Output of a DFT surrogate (not simulated directly):

a-SiO2/(Ho,Mg)Ox/a-HfO2 (Ho:Mg = 75:25 in the interlayer) by ML-r²SCAN (remark: a learned potential made the glass; this method failed a lab check; the HfO2 is largely crystalline) → threshold shift -0.348 V
a-SiO2/(W,Ge)Ox/a-HfO2 (W:Ge = 75:25 in the interlayer) by ML-r²SCAN (remark: a learned potential made the glass; this method failed a lab check; the HfO2 is largely crystalline) → threshold shift -0.193 V
amorphous SiO2/HfO2 with an oxide layer of 50% Lu and 50% Ti by ML-r²SCAN (remark: a learned potential made the glass; this method failed a lab check; the HfO2 is largely crystalline) → threshold shift -0.091 V
a-SiO2/(In,Ra)Ox/a-HfO2 (In:Ra = 50:50 in the interlayer) by ML-r²SCAN (remark: a learned potential made the glass; this method failed a lab check; the HfO2 is largely crystalline) → threshold shift -0.832 V
amorphous SiO2/HfO2 with an oxide layer of 50% Ga and 50% Tm by ML-r²SCAN (remark: a learned potential made the glass; this method failed a lab check; the HfO2 is largely crystalline) → threshold shift -0.078 V
a-SiO2/(W,Y)Ox/a-HfO2 (W:Y = 75:25 in the interlayer) by ML-r²SCAN (remark: a learned potential made the glass; this method failed a lab check; the HfO2 is largely crystalline) → threshold shift -0.220 V
a-SiO2/(Tl,Lu)Ox/a-HfO2 (Tl:Lu = 75:25 in the interlayer) by ML-r²SCAN (remark: a learned potential made the glass; this method failed a lab check; the HfO2 is largely crystalline) → threshold shift -0.972 V
a-SiO2/(V,Mg)Ox/a-HfO2 (V:Mg = 75:25 in the interlayer) by ML-r²SCAN (remark: a learned potential made the glass; this method failed a lab check; the HfO2 is largely crystalline) → threshold shift -0.198 V
amorphous SiO2/HfO2 with an oxide layer of 75% Pa and 25% In by ML-r²SCAN (remark: a learned potential made the glass; this method failed a lab check; the HfO2 is largely crystalline) → threshold shift -0.175 V
amorphous SiO2/HfO2 with an oxide layer of B, at 3.6×10¹⁴ cations/cm² by ML-r²SCAN (remark: a learned potential made the glass; this method failed a lab check; the HfO2 is largely crystalline) → threshold shift -0.140 V
a-SiO2/(B,Nb)Ox/a-HfO2 (B:Nb = 50:50 in the interlayer) by ML-r²SCAN (remark: a learned potential made the glass; this method failed a lab check; the HfO2 is largely crystalline) → threshold shift -0.192 V
a-SiO2/(Al,Te)Ox/a-HfO2 (Al:Te = 75:25 in the interlayer) by ML-r²SCAN (remark: a learned potential made the glass; this method failed a lab check; the HfO2 is largely crystalline) → threshold shift -0.069 V